Approximate values: calculated results with some random noise added.

For Se_N at the In0.25Ga0.75N/GaN(0001) interface (2.85×10¹⁴ per cm²), the approximate r2SCAN meta-GGA partition energy E_part (in In0.25Ga0.75N − in GaN) is -0.30 eV.
Going by approximate HSE06 + SOC, the electron barrier height shift for a substitutional selenium impurity at the a-Ti0.50(Si,Ge)0.50-on-Si0.5Ge0.5 contact (sample 11, atomic plane 1, Si site 1, first shell of 2 Ge and 2 Si) should be -0.26 eV.
Based on approximate HSE06 hybrid DFT, the pairing energy (n-type limit, E_F = E_c, > 0 is attractive) for a substitutional Te impurity next to a native Si interstitial in Si (remark: the host may rearrange around Te_Si–Si_i(0)) is estimated at 2.7 eV.
For the pairing energy (N(O)^{0} + v(Ga)^{0} ⇌ (N(O)-v(Ga))^{0}, > 0 is attractive) for a N atom occupying an O lattice site next to a missing Ga atom in InGaZnO4 (P2/m, an ordered alloy) (remark: the host may rearrange around N_O–v_Ga(0); the host may rearrange around v_Ga(0); v_Ga can rearrange into a lower defect), the approximate HSE06 hybrid DFT value is 3.05 eV.
In the approximate HSE06 + SOC description of the CdSe/HgZnTe (31.25% Hg) heterojunction, pseudomorphic on GaSb(001), the barrier height for electrons going from the first layer to the second layer is about 0.93 eV.
When a Mg atom occupying a Hf lattice site next to a Si atom occupying a Hf lattice site in ordered Hf0.5Zr0.5O2 (Pc, an ordered alloy) is treated with approximate HSE06 hybrid DFT, the metastable (−1/−2) double acceptor level below the conduction band is about 4.01 eV.
The table lists the approximate r2SCAN meta-GGA highest solute-jump saddle-point energy E_sp for vacancy-mediated Cl diffusion on the O sublattice in Al2O3 (R-3c, corundum, q=+1) (remark: At the highest saddle the closed shell isn't the lowest electronic state) as 4.65 eV.
Checked the approximate r2SCAN meta-GGA E_seg (relative to bulk GaAs) for Te_As or Te_P at the In0.5Ga0.5P/GaAs(001) interface (1.56×10¹⁴ per cm²) and got 0.03 eV.
In the approximate PBE0 description of an Al atom occupying a Hf lattice site next to a H interstitial defect in polar orthorhombic HfO2 (Pca2_1), the (+1/0) donor level above the valence band is about 0.67 eV.
